Surrogate-model predictions

[estimated r²SCAN+rVV10] Pt(001)/NiGe(210) (MnP type) (remark: this method has passed no lab check, and failed one on pairs that react): work of interfacial separation per unit area = 3.6 J/m^2